formula, symmetry, system, method, isochoric heat capacity [MJ/(m³ K)]
PtHfTe, "F4̄3m, No. 216", at 300 K, ML-DFT (r2SCAN), 1.7
HfMgRb₂F₈, "I4̄, No. 82", at 300 K, ML-DFT (r2SCAN), 2.4
LaSeBr, Pnma, at 300 K, ML-r2SCAN+rVV10, 1.4
BaK₂Cs₄Si₂O₈, "P4₂/mnm, No. 136", at 300 K, ML-DFT (r2SCAN), 1.6
Sb₂Te₅, "P2, No. 3", at 300 K, ML-r2SCAN+rVV10, 1.2
Tm₄Sb₂S₁₃, "Amm2, No. 38", at 300 K, ML-r2SCAN+rVV10, 1.7
CaMgV2O7, Pbcn, at 300 K, ML-DFT (r2SCAN), 2.3
CoSrP₂O₇, "P1̄, No. 2", at 300 K, ML-r2SCAN+U, 2.3
CuLi₂KO₂, "Pnnm, No. 58", at 300 K, ML-DFT (r2SCAN), 2.5
HfSiSe4, I4/mmm, at 300 K, ML-r2SCAN+rVV10, 1.5
AlSnIO₆, "P312, No. 149", at 300 K, ML-DFT (r2SCAN), 2.6
Ga₂Be₂Te₅, "P3̄m1, No. 164", at 300 K, ML-r2SCAN+rVV10, 1.4
MnIn2O5, Pnma, at 300 K, ML-r2SCAN+U, 2.8
PdAs₂S₄, "R3̄m, No. 166", at 300 K, ML-r2SCAN+rVV10, 1.9
Ac₃Zn₂Cu₃Te₈, "P4̄, No. 81", at 300 K, ML-r2SCAN+rVV10, 1.4
nickel dicyanamide (NiC₄N₆), "P4₂/mnm, No. 136", at 300 K, ML-DFT (r2SCAN), 1.7